ML estimates for real and hypothetical materials (not calculations)

thallium copper mercury fluoride TlCuHgF6 [P312] by ML-r2SCAN => formation energy from the elements -1.7 eV per atom